Calculated results with some random noise added

[approximate r²SCAN] zinc-blende BN, diffusion of B-site Al via B vacancies, q=-3: energy barrier for three-dimensional migration = 3.48 eV
[approximate HSE] diamond cubic Si in Fd-3m, Ga on Si's site next to P on Si's site: E_bind (p-type limit, EF = Ev, isolated defects minus complex) = 0.82 eV